According to ML-r2SCAN+rVV10, amorphous Ti49K41N10 oxide (remark: a learned potential made the glass) has a Young's modulus (Y) of 48.4 GPa. At the ML-DFT (r2SCAN) level, amorphous Ta83Si9P4Ni4 (remark: a learned potential made the glass; the modulus is about 15% above a fully relaxed glass's) shows a Young's modulus (Y) of 165 GPa. According to ML-r2SCAN+rVV10, amorphous In0.71Lu0.29Ox (remark: a learned potential made the glass) has a Young's modulus (Y) of 109 GPa. According to ML-r2SCAN+rVV10, amorphous SiTeS (atomic ratio Si:Te:S = 11:66:23) (remark: a learned potential made the glass) has a Young's modulus (Y) of 17.6 GPa. According to ML-r2SCAN+rVV10, amorphous Al56Si35Y9 oxynitride with 39% N (remark: a learned potential made the glass) has a Young's modulus (Y) of 164 GPa. According to ML-r2SCAN+rVV10, amorphous In29.2Y10.8O60 (remark: a learned potential made the glass) has a Young's modulus (Y) of 108 GPa. At the ML-r2SCAN+rVV10 level, amorphous W21.8B5.1O73.1 (remark: a learned potential made the glass) shows a Young's modulus (Y) of 37.6 GPa. According to ML-r2SCAN+rVV10, amorphous Ge22.5Zr7.4Ti2.3Bi1.3O66.4 (remark: a learned potential made the glass) has a Young's modulus (Y) of 64 GPa. At the ML-r2SCAN+rVV10 level, amorphous B32.6Ca9.2O58.2 (remark: a learned potential made the glass) shows a Young's modulus (Y) of 56 GPa. According to ML-r2SCAN+rVV10, amorphous Zr12.8W11.6B3Al3O69.5 (remark: a learned potential made the glass) has a Young's modulus (Y) of 66 GPa. According to ML-r2SCAN+rVV10, amorphous GeSiSbTe (atomic ratio Ge:Si:Sb:Te = 19:6:15:60) (remark: a learned potential made the glass) has a Young's modulus (Y) of 21.1 GPa. At the ML-r2SCAN+rVV10 level, amorphous Hf49Nb42Ta9 oxide (remark: a learned potential made the glass) shows a Young's modulus (Y) of 105 GPa.